| compound | theory | remark | result |
|---|---|---|---|
| orthorhombic InVO<sub>4</sub>(010)/tetragonal CaZnF<sub>4</sub>(112) stack | ML-r2SCAN+rVV10 | this method failed a lab check | ideal work of separation (W<sub>sep</sub>) 1.31 J m⁻² |
| amorphous zirconium magnesium titanium oxide (Zr<sub>0.77</sub>Mg<sub>0.12</sub>Ti<sub>0.11</sub>O<sub>1.88</sub>) | ML-r2SCAN | a learned potential made the glass | zero-frequency dielectric constant 23.2 |